None of the values below was calculated or measured; each is a machine-learned estimate of what the named method would yield. Some random noise has been added.

Question: For PdSi on SiGe(110) with the Pd_i defect at the interface (remark: an idealized interface), what is the best-site segregation energy in surrogate r2SCAN? Answer: about -1.4 eV.
The table lists the surrogate r2SCAN segregation energy per atom (most stable interface position minus a position inside the semiconductor) for the Pd interstitial at the plane of contact between TaIr3 and Si(110) (remark: an idealized interface) as -1.31 eV.
The surrogate r2SCAN functional places the segregation energy per atom (most stable interface position minus a position inside the semiconductor) for a single Ga atom replacing Si at the buried interface of amorphous CaO-covered Si(001) (remark: an idealized interface; a learned potential made the glass) at -0.14 eV.
The surrogate r2SCAN number for the interfacial dopant segregation energy of one Sn atom in place of a host Si atom located at the Si(001)/LaPd3 boundary (remark: an idealized interface) is 0.0 eV.
Density functional theory with surrogate r2SCAN puts the segregation energy for Ti2Cu3 on Si(001) with the C interstitial at the interface (remark: an idealized interface) at -3.9 eV.
Method: surrogate r2SCAN; property: segregation energy (dopant energy at the best interface site minus that inside the semiconductor); structure: an interstitial H atom at the buried interface of amorphous Al2O3-covered Si3Ge(001) (remark: an idealized interface; a learned potential made the glass); value: -1.48 eV.
With exchange and correlation described by surrogate r2SCAN, the segregation energy (energy change on moving the dopant from inside the semiconductor to its most stable interface site) for one As atom in place of a host Si atom at the buried interface of Ni3Ge (Cu3Au type)-covered SiGe(001) (remark: an idealized interface) is -0.80 eV.
The interface segregation energy for a single Sc interstitial at the boundary between Ge(111) and a film of Y3Si5 (remark: an idealized interface), according to surrogate r2SCAN, is -0.7 eV.
Density functional theory with surrogate r2SCAN puts the bulk-to-interface segregation energy for substitutional As on the Si site at the buried interface of RhO2 (relaxed from COD 1538934)-covered SiGe(001) (remark: an idealized interface) at -1.2 eV.
Within surrogate r2SCAN, the interfacial dopant segregation energy for B on a host lattice site at the buried interface of Zr5Si3 (Mn5Si3 type)-covered Ge(110) (remark: an idealized interface) comes to -0.2 eV.
The surrogate r2SCAN data give the segregation energy per atom (most stable interface position minus a position inside the semiconductor) for a single C interstitial at the interface of Y5Ge3 (Mn5Si3 type) on Si(111) (remark: an idealized interface) as -3.72 eV.
The predicted solute segregation energy (energy with the dopant at its preferred interface site less that with it in the semiconductor) for substitutional Al at the Si(001) face beneath a layer of YAs (remark: an idealized interface), using surrogate r2SCAN, is -1.2 eV.
In the case of the Se-on-Si substitution at the Si(001) face beneath a layer of Hf3Si2 (U3Si2 type) (remark: an idealized interface), the segregation energy (energy change on moving the dopant from inside the semiconductor to its most stable interface site) from surrogate r2SCAN is -2.3 eV.
